Approximate values: calculated results with some random noise added.

For reference, the approximate dielectric-dependent hybrid + SOC valence-band offset (BaSnO3 minus SrHfO3) for BaSnO3/SrHfO3 on SrZr0.75Ge0.25O3(001) is about -0.09 eV.
As for vacancy-assisted diffusion of substitutional beryllium on gallium sites in zinc-blende GaP (net charge -4) (remark: The guest and the vacancy have formal charges of one sign, so they may repel, and be kept together only by the definition), the max. E_TS over solute jumps with approximate HSE06 comes out at about 2.53 eV.
Within approximate HSE06, the energy of segregation from the silicon interior to the interface for Bi in place of Si at the interface of GaP on Si(001) (1.69×10¹⁴ per cm²) comes to about 0.05 eV.
The entry for a defect pair of a fluorine dopant on an oxygen site and interstitial hydrogen in wurtzite BeO (P6_3mc) records the approximate r2SCAN charge-state transition level (0/2-) referenced to the VBM as about 7.8 eV.
Entry for Cu as an interstitial at the interface of In0.25Ga0.75As on GaAs(001) (1.56×10¹⁴ per cm²): approximate HSE06 dopant energy at the interface relative to that in bulk GaAs = about -0.12 eV.
In the approximate r2SCAN description of the Co(K) alloy at 400 K, the minimum segregation energy is about -3.0 eV.
What does approximate r2SCAN give for the dopant energy at the interface relative to that in bulk In0.5Ga0.5As of In0.5Ga0.5As on InP(001) with Cl incorporated interstitially at the interface (2D concentration of 1.43×10¹⁴ atoms per cm²) (remark: a nearly equal site gives another shift)? 0.16 eV.
If you need the work of separation per unit area for I4/mmm WSi2(001) on P42/mmc PtS(101) (remark: this method failed a lab check: work of separation), approximate r2SCAN+rVV10 gives about 2.21 J m⁻².
The approximate r2SCAN metastable charge-state transition level (6+/5+) referenced to the VBM for a defect pair of a carbon dopant on an oxygen site and a vacant oxygen site in ferroelectric orthorhombic HfO2 (remark: the host may rearrange around C_O–v_O(+6); C_O–v_O(+6) may not be converged) is about 2.09 eV.
Going by approximate r2SCAN, the activation energy of the diffusion coefficient for W migration by the vacancy mechanism in Cu (Fm-3m, fcc, on Cu's site, paired with a vacancy of Cu) should be about 2.0 eV.
